Machine-learning estimates, not calculations

ML-estimated r2SCAN+rVV10 predicts that HoAuSn(110) (F-43m) covered by Sc2Te3(001) (Fddd) has a work of separation of 1.22 J/m².